These notes report only estimates from a machine-learned model of what the named methods would give, not calculations or measurements. Some random noise has been added.

The ML-estimated r2SCAN value of the relaxed interfacial work of separation for a layer of Cu(001) on a substrate of polar orthorhombic hafnia-type HfO2(110) with S at 0.42 monolayer coverage sandwiched between them (remark: not checked against measurements) is about 0.3 J/m².
The ML-estimated HSE06 result for the total neutral-cluster binding energy of the SiMg3V cluster in Ge is 3.55 eV.
Next is H substituting for O paired with the Ca_Si substitutional defect at nearest-neighbour distance in ZrSiO4, where ML-estimated HSE06 puts the pair binding energy (energy of the isolated neutral defects minus that of the neutral pair) at 3.0 eV.
For the interfacial segregation energy (energy at the preferred interface site, taking the semiconductor interior as zero) of Se occupying one Si site located at the Si(001)/amorphous Sn0.6Zn0.4O1.6 boundary (remark: an idealized interface; a learned potential made the glass), ML-estimated r2SCAN yields about -1.58 eV.
In this work, the association energy (energy released on pairing, with all species neutral) for the nearest-neighbour configuration of Pd at a site normally held by Ge and the Sr_Si substitutional defect in SiGe, ordered as zinc blende (the real alloy is random) at the ML-estimated HSE06 level is about 2.28 eV.
The ML-estimated HSE06 value of the full dissociation energy (cost of separating the cluster into a vacancy and individual dopants, all neutral) for a vacancy whose nearest neighbours include three Sb and one Al in germanium is 4.75 eV.
The ML-estimated HSE06 number for the neutral-pair binding energy (positive when the pair is more stable than its separate neutral parts) of a defect pair in SiGe, ordered as zinc blende (the real alloy is random) with the Li-on-Si substitution next to the P_Si substitutional defect is about 1.36 eV.
The table lists the ML-estimated HSE06 binding energy (cost of moving the two defects far apart, all species neutral) for the 1NN complex of one vanadium atom in place of a host In atom with Se at a site normally held by P in InP (F-43m) as about 0.7 eV.
Here the interstitial trapping energy (energy before capture minus energy after, neutral charge states throughout) for the defect in Si (Fd-3m) made by adding the Li interstitial to a vacancy with two C on neighbouring lattice sites is given by ML-estimated HSE06 as about 3.05 eV.
We report the ML-estimated HSE06 binding energy (energy released when two neutral defects form a neutral pair) for the nearest-neighbour configuration of the Pt interstitial and a single Fe atom replacing Zn in ZnO (P63mc) as about 1.38 eV.
[ML-estimated r2SCAN] The relaxed work of adhesion for the Al(111)-on-Nb-ended NbB2(0001) (aluminium diboride structure) interface carrying 6.9 O atoms per square nanometre (remark: not checked against measurements) is 1.50 J/m².
ML-estimated r2SCAN segregation energy (dopant energy at the best interface site minus that inside the semiconductor) for an extra Ta atom between lattice sites placed at the SrSi (relaxed from COD 1538529)-on-Si(110) interface (remark: an idealized interface): -1.77 eV.
With ML-estimated r2SCAN, the interfacial segregation energy for the Bi_Si substitutional defect located at the Si(001)/amorphous In0.9P0.1O1.6 boundary (remark: an idealized interface; a learned potential made the glass) is -0.91 eV.
Modelling the Pd(001)/MgO(110) (rock salt structure) junction incorporating 5.4e14 atoms/cm² of H (remark: this method failed a lab check: a work of adhesion's change between two substrates) with ML-estimated r2SCAN+rVV10, one finds that the relaxed film-substrate work of separation is about 1.97 J/m2.
Question: For an interface between EuSi2 and Si(001) containing an extra Mn atom between lattice sites (remark: an idealized interface), what is the bulk-to-interface transfer energy (dopant energy at the best interface site minus that in the semiconductor) in ML-estimated r2SCAN? Answer: -2.26 eV.
